Compound  Theory  Remark  Result
PbTiO₃/SrSn₀.₅Zr₀.₅O₃ heterostructure on a (001) Ba₀.₅Sr₀.₅ZrO₃ substrate  an ML model of a dielectric-dependent hybrid + SOC  this method failed a lab check  valence band offset E_v(first layer) − E_v(second layer) 1.61 eV
bromine in cobalt at 700 K  ML-DFT-r2SCAN  -  grain-boundary segregation free energy ΔG_seg -1.20 eV